We used a machine-learned model to estimate what the named method would give for every value below; these are not calculations or measurements. Some random noise has been added.

Based on estimated DFT-HSE06, the binding energy (positive if they attract) (between neutral defects) for a vacancy of Si next to Ag on Si's site in diamond cubic Si (Fd-3m) is estimated at 2.4 eV.
Estimated DFT-r2SCAN | an interface holding 13.4 atoms/nm² of B between Ag(111) and RuO2(101) (remark: not checked against measurements) | work of separation after relaxation | 0.8 J m-2
What does estimated r2SCAN+rVV10 give for the relaxed adhesion energy (work per area to split the interface, minimized over which surface keeps the impurity) of Pt(111) on corundum-type Al2O3(11-20) with an amount of F equivalent to 0.18 ML between them (remark: this method failed a lab check: a work of adhesion's change between two substrates)? 1.66 J m-2.
With exchange and correlation described by estimated DFT-HSE06, the pair binding energy (positive = bound) for neutral pair from neutral constituents for the aluminum–arsenic complex (Al_{i}–As_{Ge}) in Ge is 0.60 eV.
Modelling a pair made of a substitutional bromine dopant and a substitutional bromine dopant (BrSi–BrSi) in silicon (Si) with estimated DFT-HSE06, one finds that the binding energy (energy cost of separating the pair) for neutral pair from neutral constituents is about 2.7 eV.
In the case of a film of Au(111) on Ta2Si(112) with F at an areal density of 8.0 nm^-2 at the interface (remark: not checked against measurements), the relaxed separation work (lower of the values for leaving the impurity on the film or on the substrate) from estimated DFT-r2SCAN is 0.1 J m-2.
Method: estimated DFT-HSE06; property: binding energy (neutral pair from neutral constituents, isolated defects minus complex); structure: La on Be's site next to P on O's site in wurtzite BeO (P63mc); value: 5.3 eV.
Here the binding energy (positive if they attract) (between neutral defects) for the Al_{Ge}–Crᵢ complex in zinc-blende Si₀.₅Ge₀.₅ (an ordered alloy) is given by estimated DFT-HSE06 as 1.2 eV.
For a layer of Pd(111) on a substrate of Ta2O5(100) with B at a dose of 8.4e14 cm^-2 sandwiched between them (remark: not checked against measurements), the impurity-modified work of separation expected from estimated DFT-r2SCAN is about 0.66 J m-2.
